ML estimates for possibly hypothetical materials (not first-principles results).

Task: estimate the ML-r²SCAN+rVV10 result for Cr(110) on a BaO-terminated BaTiO₃(001) (cubic perovskite type) substrate (remark: this method failed a lab check).
Answer: work of adhesion (at most twice the metal's surface energy) 0.85 J/m²

Q: What does ML-r²SCAN+rVV10 give for Pd(111) on a NaF(001) (rock salt type) substrate (remark: this method failed a lab check)?
A: The work of adhesion (at most twice the metal's surface energy) is 0.481 J/m².

Q: What does ML-r²SCAN+rVV10 give for Al(111) on an Al-terminated AlB₂(101̄4) (aluminium diboride type) substrate (remark: this method failed a lab check)?
A: The work of adhesion (at most twice the metal's surface energy) is 1.89 J/m².

Q: What does ML-r²SCAN+rVV10 give for RuAl(110) on Ta2O5(110) (B-type pentoxide structure) (remark: this method failed a lab check)?
A: The work of adhesion (at most twice the metal's surface energy) is 1.30 J/m².

Task: estimate the ML-r²SCAN+rVV10 result for Cd(0001) on a MoO₂(1̄01) (tugarinovite type) substrate (remark: this method failed a lab check).
Answer: work of adhesion (at most twice the metal's surface energy) 0.59 J/m²

Q: What does ML-r²SCAN+rVV10 give for Na(110) on a CaTiO₃(100) (orthorhombic perovskite type) substrate (remark: this method failed a lab check)?
A: The work of adhesion (at most twice the metal's surface energy) is 0.55 J/m².

Q: What does ML-r²SCAN+rVV10 give for Cu3Au(111) on WO2(111) (tugarinovite structure) (remark: this method failed a lab check)?
A: The work of adhesion (at most twice the metal's surface energy) is 1.50 J/m².

Q: What does ML-r²SCAN+rVV10 give for Al(111) on a Li₂SiO₃(100) (lithium metasilicate type) substrate (remark: this method failed a lab check)?
A: The work of adhesion (at most twice the metal's surface energy) is 0.437 J/m².

Task: estimate the ML-r²SCAN+rVV10 result for Rh(001) on a TaSi₂(0001) (C40 type) substrate (remark: this method failed a lab check).
Answer: work of adhesion (at most twice the metal's surface energy) 5.8 J/m²

Q: What does ML-r²SCAN+rVV10 give for Os(0001) on a Pt₂Si(112) (ThH2 type) substrate (remark: this method failed a lab check)?
A: The work of adhesion (at most twice the metal's surface energy) is 4.05 J/m².

Task: estimate the ML-r²SCAN+rVV10 result for Au(001) on N-ended MoN(11−20) (δ-MoN structure) (remark: this method failed a lab check).
Answer: work of adhesion (at most twice the metal's surface energy) 1.03 J/m²

Task: estimate the ML-r²SCAN+rVV10 result for Au(111) on a KBr(110) (rock salt type) substrate (remark: this method failed a lab check).
Answer: work of adhesion (at most twice the metal's surface energy) 0.441 J/m²

Q: What does ML-r²SCAN+rVV10 give for Pd(111) on LiCl(001) (rock salt structure) (remark: this method failed a lab check)?
A: The work of adhesion (at most twice the metal's surface energy) is 0.57 J/m².

Task: estimate the ML-r²SCAN+rVV10 result for CuAu(101) on TiSi-ended Ti5Si3(10−11) (Mn5Si3 structure) (remark: this method failed a lab check).
Answer: work of adhesion (at most twice the metal's surface energy) 2.83 J/m²

Task: estimate the ML-r²SCAN+rVV10 result for CoAl(110) on a La-terminated La₂SiO₅(010) (X1 oxyorthosilicate type) substrate (remark: this method failed a lab check).
Answer: work of adhesion (at most twice the metal's surface energy) 1.04 J/m²

Q: What does ML-r²SCAN+rVV10 give for Fe(110) on a B-terminated MoB₂(0001) (rhombohedral MoB₂ type) substrate (remark: this method failed a lab check)?
A: The work of adhesion (at most twice the metal's surface energy) is 4.60 J/m².

Task: estimate the ML-r²SCAN+rVV10 result for Sc(0001) on Al2O3(0001) (corundum structure) (remark: this method failed a lab check).
Answer: work of adhesion (at most twice the metal's surface energy) 2.06 J/m²

Task: estimate the ML-r²SCAN+rVV10 result for Sc(0001) on Sr-ended SrSnO3(010) (orthorhombic perovskite structure) (remark: this method failed a lab check).
Answer: work of adhesion (at most twice the metal's surface energy) 1.94 J/m²

Task: estimate the ML-r²SCAN+rVV10 result for Re(0001) on a SrO(001) (rock salt type) substrate (remark: this method failed a lab check).
Answer: work of adhesion (at most twice the metal's surface energy) 0.97 J/m²

Task: estimate the ML-r²SCAN+rVV10 result for Sr(111) on a LaAlO₃(112̄0) (rhombohedral perovskite type) substrate (remark: this method failed a lab check).
Answer: work of adhesion (at most twice the metal's surface energy) 0.86 J/m²

Q: What does ML-r²SCAN+rVV10 give for Co(0001) on SiO2(110) (rutile structure) (remark: this method failed a lab check)?
A: The work of adhesion (at most twice the metal's surface energy) is 1.17 J/m².

Q: What does ML-r²SCAN+rVV10 give for Pd(111) on a MgF₂(110) (rutile type) substrate (remark: this method failed a lab check)?
A: The work of adhesion (at most twice the metal's surface energy) is 0.59 J/m².

Q: What does ML-r²SCAN+rVV10 give for Bi(0001) on a ZrO₂(1̄11) (baddeleyite structure) substrate (remark: this method failed a lab check)?
A: The work of adhesion (at most twice the metal's surface energy) is 0.382 J/m².

Task: estimate the ML-r²SCAN+rVV10 result for Rh(111) on an In₂O₃(0001) (corundum structure) substrate (remark: this method failed a lab check).
Answer: work of adhesion (at most twice the metal's surface energy) 1.46 J/m²